Calculated results with some random noise added

monoclinic HfO2, Al_Hf substitution next to zirconium on the hafnium site; approximate HSE06 (remark: the host may rearrange around Al_Hf–Zr_Hf(+1); the host may rearrange around Al_Hf(+1)); binding energy of the +1 complex -0.03 eV
diamond cubic Si (space group Fd-3m), single C atom replacing Si and the V_Si defect on neighbouring sites; approximate HSE06; binding energy (positive if they attract) (C_Si(0) + v_Si(-1) → C_Si–v_Si(-1)) 0.42 eV
diamond-cubic Ge, one F atom in an interstitial position and the C_Ge substitutional defect side by side; approximate HSE06; binding energy at E_F = mid-gap 0.38 eV
rutile SnO2, nearest-neighbor pair of a Zn_Sn substitution and Sb on the Sn site; approximate HSE06; E_B (neutral) 1.95 eV
wurtzite ZnO (space group P63mc), 1NN complex of the N_O substitutional defect with substitutional Sn on the Zn site; approximate HSE06; complex binding energy, N_O(-1) + Sn_Zn(+2) → N_O–Sn_Zn(+1) 1.95 eV
α-Al2O3 (space group R-3c), Ca on Al's site next to La on Al's site; approximate HSE06; binding energy (positive if they attract) (Ca_Al(+1) + La_Al(+1) → Ca_Al–La_Al(+2)) 0.37 eV
α-quartz SiO2, complex of an As_Si substitution and a vacancy on the oxygen site; approximate HSE06 (remark: the host may rearrange around As_Si–v_O(+2); As_Si–v_O(+2) may not be converged); binding energy (Fermi level at the valence band's top) -1.7 eV
InGaZnO4 (space group P2/m), nearest-neighbour configuration of the Ga vacancy and a single Si atom replacing Ga, an ordered alloy; approximate HSE06 (remark: Si_Ga–v_Ga can rearrange into a lower defect; v_Ga can rearrange into a lower defect); pair binding energy (Si_Ga(+1) + v_Ga(-3) → Si_Ga–v_Ga(-2)) 1.39 eV
Hf0.5Zr0.5O2 in hafnia's polar orthorhombic form, with Hf and Zr in alternate (001) planes, Y_Zr-V_O complex; approximate HSE06; binding energy of the pair in charge state 0 0.51 eV
β-Ga2O3, C_O substitution next to substitutional iron on the gallium sublattice; approximate HSE06; binding energy (positive if they attract) (C_O(0) + Fe_Ga(0) → C_O–Fe_Ga(0)) -0.06 eV
rock-salt MgO, Li_Mg-Sc_Mg pair; approximate HSE06; neutral binding energy 7.04 eV
monoclinic ZrO2 (space group P21/c), Si substituting for Zr immediately neighbouring the Ta_Zr substitutional defect; approximate HSE06; binding energy (attraction positive) for Si_Zr(-1) + Ta_Zr(0) → Si_Zr–Ta_Zr(-1) 0.28 eV
zinc-blende CdTe, As on Te's site next to Ga on Cd's site; approximate HSE06; binding energy (positive if they attract) (between neutral defects) 1.75 eV
β-Si3N4, Hf on the Si site paired with the Si vacancy; approximate HSE06 (remark: Hf_Si–v_Si(-4) may not be converged; Hf_Si–v_Si can rearrange into a lower defect; some electrons of Hf_Si(-2) may be the host's own; v_Si(-4) may not be converged; v_Si can rearrange into a lower defect); binding energy for E_F pinned at the conduction band's bottom 0.43 eV
bulk 2H-WSe2, V_W-H_i pair; approximate HSE06; binding energy, neutral complex from neutral partners 1.96 eV
Si2N2O (space group Cmc21), complex of carbon on the nitrogen site and a vacancy on the oxygen site; approximate HSE06; binding energy of the pair in charge state +2 -0.4 eV
wurtzite GaN, one Fe atom in place of a host Ga atom and Cd occupying one Ga site side by side; approximate HSE06; binding energy of the complex formed via Cd_Ga(+1) + Fe_Ga(0) → Cd_Ga–Fe_Ga(+1) 0.42 eV
wurtzite AlN, one Ti atom in place of a host Al atom next to Hf substituting for Al; approximate HSE06; binding energy (positive if they attract) (Fermi level at the valence band's top) -0.49 eV
zinc-blende GaP (space group F-43m), N_P-O_P complex; approximate HSE06; fixed-charge binding energy (q = 0) 0.42 eV
rhombohedral perovskite LaAlO3, nearest-neighbor pair of a vacant oxygen site and fluorine at an oxygen site; approximate HSE06; binding energy of the pair in charge state +3 -0.02 eV
In0.5Ga0.5As, with In and Ga in alternate (001) planes (the real alloy is mostly random), complex of substitutional Si on the Ga site and the Si-on-In substitution at nearest-neighbour separation; approximate HSE06 (remark: Si_Ga–Si_In(+2) can rearrange into a lower defect); pair binding energy for a Fermi level at the conduction band's bottom -0.12 eV
4H-SiC, P substituting for C with a single P atom replacing Si as its nearest neighbour; approximate HSE06; charge-neutral pair binding energy 0.97 eV